Surrogate-model predictions

Task: estimate the ML-predicted HSE06 result for a complex of the Li interstitial and interstitial Li at nearest-neighbour separation in cubic diamond (C) (remark: shallow levels aren't counted).
Answer: +2/+1 ionization level above the VBM 2.71 eV

Task: estimate the ML-estimated HSE06 result for S substituting for C paired with a single Pd atom replacing C at nearest-neighbour distance in 4H-SiC (remark: shallow levels aren't counted).
Answer: +1/0 level relative to the VBM 1.95 eV

Task: estimate the estimated HSE06 result for the Be-on-In substitution adjacent to Si on the Ga sublattice in InGaZnO4 in P2/m (an ordered alloy).
Answer: complex binding energy, Be_In(+1) + Si_Ga(+1) → Be_In–Si_Ga(+2) -0.03 eV

Task: estimate the ML-HSE06 result for the Cu interstitial adjacent to an extra H atom between lattice sites in cubic ZnTe.
Answer: binding energy, neutral complex from neutral partners 2.88 eV

Task: estimate the estimated HSE06 result for the Ti_Ga substitutional defect as a nearest neighbour of C occupying one Ga site in wurtzite GaN in P63mc.
Answer: binding energy with pair and constituents neutral 0.64 eV

Task: estimate the ML-predicted HSE06 result for W occupying one Zr site directly beside a single Ca atom replacing Zr in monoclinic ZrO2 (remark: shallow levels aren't counted).
Answer: ε(-1/-2) above the valence band maximum 3.97 eV

Q: What does surrogate HSE06 give for a nearest-neighbor pair of an extra, interstitial Be atom and a Ru_Ge substitution in SiGe, ordered as zinc blende (the real alloy is random) (remark: shallow levels aren't counted)?
A: The ε(+2/+1) above the valence band maximum is 0.28 eV.

Task: estimate the ML-predicted hybrid DFT (HSE06) result for C on Si's site next to interstitial vanadium (V, which isn't a vacancy) in diamond cubic Si in Fd-3m.
Answer: association energy for (C(Si)-vanadium(i))^+1 from C(Si)^0 + vanadium(i)^+1 (positive if bound) 0.08 eV